ML-r2SCAN+U gives monoclinic CrPO3 [C2, #5] an estimated lowest direct bandgap of 1.4 eV.